# ML estimates for real and hypothetical materials (not simulated directly)

Calculations on ZnO (11-20) covered by Mg (0001) with ML-r2SCAN+rVV10 with HSE06 band edges (remark: this method failed a lab check) yield an electron Schottky barrier of -0.06 eV.
Calculations on LaY3Fe6Ni2 (Fd-3m, no. 227) with ML-r²SCAN yield a ρ(300 K) of 69 μΩ cm.
Calculations on PbHf0.75Ti0.25O3/BaSnO3 on KNbO3(001) with an ML model of a dielectric-dependent hybrid + SOC (remark: this method failed a lab check) yield a valence band discontinuity ΔEv (positive if higher in PbHf0.75Ti0.25O3) of 1.50 eV.
Calculations on Nb6P2As (Pmn21, no. 31) with ML-r²SCAN yield a formation energy from the elements of -0.81 eV/atom.